Approximate values from a learned model for materials that may not exist

When NaLi2Ho2Br9 (sodium lithium holmium bromide) [P21/c] is calculated with ML-r2SCAN and r2SCAN+rVV10, the static dielectric constant ε0 is 7.2.

We ran ML-r2SCAN meta-GGA on MgHgTe2 (magnesium mercury telluride) [Pmc21] and found that its static dielectric constant ε0 is 12.4.

When Mo2SeS3 [P3m1] is calculated with ML-r2SCAN and r2SCAN+rVV10, the static dielectric constant ε0 is 12.3.

When Sr3Y4O9 (strontium yttrium oxide) [Pca21] is calculated with ML-HSE06 hybrid DFT, the static dielectric constant ε0 is 18.2.

We ran ML-r2SCAN and r2SCAN+rVV10 on CsNaSe (cesium sodium selenide) [P4/nmm] and found that its static dielectric constant ε0 is 7.9.

When Mg2CoNb2O8 (magnesium cobalt niobium oxide) [C2/c] is calculated with ML-r2SCAN, with HSE06's ε∞, the static dielectric constant ε0 is 16.1.

We ran ML-r2SCAN+rVV10 on Nb3TeBrCl6 [P3m1] and found that its static dielectric constant ε0 is 7.5.

We ran ML-r2SCAN+U and HSE06 on W2O3(PO4)2 [I-42d] and found that its static dielectric constant ε0 is 11.1.

We ran ML-r2SCAN+U and HSE06 on BiFeO3 [Cm] and found that its static dielectric constant ε0 is 36.1.

We ran ML-r2SCANh on Sn3HfO5 (tin hafnium oxide) [P21] and found that its static dielectric constant ε0 is 23.8.

When BaAgSeF [P4/nmm] is calculated with ML-r2SCAN meta-GGA, the static dielectric constant ε0 is 14.7.

We ran ML-HSEsol on CdAuInS3 [R3m] and found that its static dielectric constant ε0 is 9.3.

We ran ML-r2SCAN+U+rVV10 and HSE06 on RbTl4Cr2I9 (rubidium thallium chromium iodide) [C2/c] and found that its static dielectric constant ε0 is 13.2.

We ran ML-r2SCAN and r2SCAN+rVV10 on AgZnAlTe3 (silver zinc aluminum telluride) [Cm] and found that its static dielectric constant ε0 is 10.0.

When Na7TcSb2O6 [P4cc] is calculated with ML-r2SCAN meta-GGA, the static dielectric constant ε0 is 9.3.

We ran ML-r2SCAN meta-GGA on Zn4GaAlAs2Se4 [C222] and found that its static dielectric constant ε0 is 10.4.